These calculated values have been blurred a little, so none is exact.

Q: What is the approximate r2SCAN+rVV10 with HSE06 band edges valence-band offset (bottom layer minus the top layer) for the 2D heterostructure PtSe₂/arsenene (remark: this method failed a lab check: barrier for holes)? A: 0.13 eV.
For the valence-band offset (bottom layer minus the top layer) of the 2D heterostructure YOI/PbFI (remark: this method failed a lab check: barrier for holes), approximate r2SCAN+rVV10 with HSE06 band edges yields about 0.11 eV.
According to approximate r2SCAN+rVV10 with HSE06 band edges, the valence-band offset (bottom layer minus the top layer) for PtS2 on WSSe (remark: this method failed a lab check: barrier for holes) equals about 1.39 eV.
Evaluating the valence-band offset (bottom layer minus the top layer) for the 2D heterostructure WTeSe/WSi₂N₄ (remark: this method failed a lab check: barrier for holes) with approximate r2SCAN+rVV10 with HSE06 band edges gives -0.55 eV.
Going by approximate r2SCAN+rVV10 with HSE06 band edges, the valence-band offset (bottom layer minus the top layer) for LaOI on phosphorene (remark: this method failed a lab check: barrier for holes) should be about 2.0 eV.
Approximate r2SCAN+rVV10 with HSE06 band edges predicts the valence-band offset (bottom layer minus the top layer) for the 2D heterostructure GaSe/PbFI (remark: this method failed a lab check: barrier for holes) to be -0.53 eV.
The valence-band offset (bottom layer minus the top layer) obtained with approximate r2SCAN+rVV10 with HSE06 band edges for the 2D heterostructure PdS₂/BiTeI (remark: this method failed a lab check: barrier for holes) is about -0.26 eV.
